Machine-learning estimates, not calculations

Al on a lattice site adjacent to a Cu interstitial in cubic diamond (carbon) was studied in ML-estimated HSE06, where its association energy (> 0 is attractive) for (Al_C-Cu_i)× formed from Al_C′ + Cu_i• equals 1.73 eV.
Within ML-estimated HSE06, Al at the Hf position adjacent to Nb at the Hf position in zircon-type hafnium(IV) silicate is found to have an association energy (> 0 is attractive) for (Al_Hf-Nb_Hf)× formed from Al_Hf′ + Nb_Hf• of 0.41 eV.
C at the Si position adjacent to Li at the Si position in β-trisilicon tetranitride (P6_3/m, No. 176) was studied in surrogate HSE06 (remark: shallow levels aren't counted), where its transition level ε(3-/2-) measured from the VBM equals 2.76 eV.
Within ML-estimated HSE06, Be at the Ti position adjacent to Ga at the Ti position in rutile (titanium(IV) oxide) (remark: shallow levels aren't counted) is found to have a transition level ε(3-/1-) measured down from the CBM of 2.53 eV.
Diffusion of the P_O-V_O complex in aluminum(III) oxide (Al2O3) (R-3c, No. 167) (corundum, q = +1) was studied in ML-HSE06, where its migration barrier equals 2.73 eV.
Within ML-HSE06, Al at the Hf position adjacent to a N interstitial in monoclinic hafnium(IV) oxide (P2_1/c, No. 14) (remark: shallow levels aren't counted) is found to have a transition level ε(2-/0) measured from the VBM of 3.07 eV.
Al on Si's site next to interstitial Cl in diamond cubic Si (Fd-3m) was studied in surrogate HSE06, where its association energy (> 0 is attractive) for (Al_Si-Cl_i)× formed from Al_Si′ + Cl_i• equals 1 eV.
O at the Si position adjacent to Se at the Si position in 4H-carborundum (P6_3mc, No. 186) was studied in ML-HSE06 (remark: shallow levels aren't counted), where its transition level ε(0/1+) measured from the VBM equals 2.03 eV.
Within ML-HSE06, diffusion of the As_O-V_O complex in lithium metatantalate (LiTaO3) (R3c, No. 161) (rhombohedral, q = -1) is found to have a migration barrier of 3.73 eV.
Within ML-estimated HSE06, Be on Zn's site next to Hf on In's site in InGaZnO4 (P2/m) (an ordered alloy) is found to have an association energy (> 0 is attractive) for (Be_Zn-Hf_In)• formed from Be_Zn× + Hf_In• of 0.1 eV.
Within ML-HSE06, As on N's site next to Ge on Al's site in wurtzite AlN (P63mc) (remark: shallow levels aren't counted) is found to have a transition level ε(2+/3+) measured from the VBM of 0.04 eV.
Zr at the Sn position adjacent to a Cr interstitial in rutile tin(IV) oxide was studied in ML-estimated HSE06 (remark: shallow levels aren't counted), where its transition level ε(1+/2+) measured from the VBM equals 2.36 eV.